## GdMo2N5Y2 (R-3m), neutral missing nitrogen atom, N-rich chemical potentials
ML-DFT (r2SCAN) results
energy of formation: 2.58 eV

## F5Pd2Rb (Pnma)
ML-DFT (r2SCAN) results
incompressibility: 32.6 GPa

## amorphous Nb71Zr29 oxide
ML-r²SCAN+rVV10 results
remark: a learned potential made the glass
Young's modulus (Y): 84 GPa

## CuSiTi4(001) surface (P4/mcc)
ML-DFT (r2SCAN) results
γ_surf: 2.14 J/m²

## amorphous B66N28Si6 at 2.199 g/cm³
ML-r²SCAN+rVV10 results
remark: a learned potential made the glass
Young's modulus (Y): 214 GPa

## HfSiO4(101) covered by Sn(100)
ML-r²SCAN+rVV10 with HSE06 band edges results
electron injection barrier: 3.54 eV

## Sm8TaTe4P2Se2S2 (P2/m)
ML-r²SCAN+rVV10 results
remark: 4f levels left out
predicted band-gap energy: 0.00 eV

## a-Si0.61Mg0.33K0.06O1.58
ML-r²SCAN+rVV10 results
remark: a learned potential made the glass
mass density: 2.52 g/cm^3

## junction between GaSb and Ga0.0625Al0.9375Sb, strained to GaSb (110)
ML-HSE06 + SOC results
remark: this method failed a lab check
conduction band lineup (Al0.9375Ga0.0625Sb measured from GaSb): 0.42 eV

## BaO-terminated BaSnO3(001) covered by Os(0001)
ML-r²SCAN+rVV10 results
remark: this method failed a lab check
work of interfacial separation per unit area: 0.75 J/m²

## In (Im-3m), dilute Ni solute
ML-DFT (r2SCAN) results
dissolution energy from the elemental solute: 0.78 eV

## Ag12Eu3Ga13Mg8 (Immm)
ML-DFT (r2SCAN) results
formation energy from the elements: -0.27 eV per atom

## Y5MgPt4 (P4/mmm)
ML-DFT (r2SCAN) results
formation energy from the elements: -1.02 eV per atom

## K4ZnTe5 (C2/c)
ML-r²SCAN+rVV10 results
G-modulus: 8.6 GPa

## HfLaO6Sb(0001) surface (R-3m), from the bulk band edges
ML-hybrid DFT (HSE06) results
valence band maximum below the vacuum level: 5.94 eV

## Bi6Cu2S8Se5Y2 (R-3m)
ML-r²SCAN and r²SCAN+rVV10 results
static εr: 46.5

## Mg2Sn(111)/SrAgP(10-10) junction
ML-r²SCAN+rVV10 with HSE06 band edges results
valence band lineup (Mg2Sn measured from SrAgP): 0.08 eV

## C2Ta5 (P-1)
ML-DFT (r2SCAN) results
incompressibility: 254 GPa

## CN2Ta6(10-10) surface (P-31m)
ML-DFT (r2SCAN) results
E_vac − EF: 3.74 eV

## BiBr11K6Pb3Tl2 (Pc)
ML-r²SCAN+rVV10 results
G-modulus: 8.0 GPa

## Zr3Au/AlP(110) stack
ML-DFT (r2SCAN) results
interfacial energy σ: 0.00 J/m²

## PbS4Y2(110) surface (I-42d)
ML-r²SCAN+rVV10 results
γ_surf: 0.77 J/m²

## Y9Ti2Co (Pnma)
ML-DFT (r2SCAN) results
predicted band-gap energy: 0.00 eV

## Cl18Hf3MgU (P-31c)
ML-hybrid DFT (HSE06) results
predicted band-gap energy: 3.07 eV

## BaS2Sc (P63/mmc)
ML-DFT (r2SCAN) results
formation energy from the elements: -2.16 eV per atom

## C2/m NbAs2(001) on Fd-3m MgAl2O4(111), fit 3
ML-r²SCAN+rVV10 with HSE06 band edges results
remark: this method failed a lab check
electron injection barrier: 2.51 eV

## BiOCl monolayer in contact with TiS2
ML-r²SCAN+rVV10 results
rigid work of separation: 0.22 J/m²

## O12Sr4Ta3Ti(210) surface (Im-3m)
ML-DFT (r2SCAN) results
γ_surf: 1.38 J/m²

## BaBi3BrO4Se (P4/nmm)
ML-DFT (r2SCAN) results
mean κ_lat at room temperature with no phonon–isotope scattering (r2SCAN phonon BTE): 2.37 W/(m·K)

## ScCo/diamond(110) stack
ML-r²SCAN with HSE06 band edges results
remark: this method failed a lab check
electron injection barrier: 4.22 eV

## LaHBr2O7·3H2O (Aea2)
ML-r²SCAN+rVV10 results
hole eff. mass: 6.5 m₀

## As4Br2Ca3O12(0001) surface (P-3)
ML-r²SCAN+rVV10 results
valence band maximum below the vacuum level: 8.20 eV